Surrogate-model predictions

## monoclinic HfO2, substitutional Se on the O site adjacent to substitutional Mn on the Hf site
ML-predicted hybrid DFT (HSE06) results
E_bind (Fermi level at the conduction band minimum, positive = bound): 1.01 eV

## 4H-SiC, substitutional O on the C site adjacent to substitutional Mo on the Si site
ML-hybrid DFT (HSE06) results
E_bind ((Mo_{Si}-O_{C})⁺ formed from Mo_{Si}⁰ + O_{C}⁺, positive = bound): 1.68 eV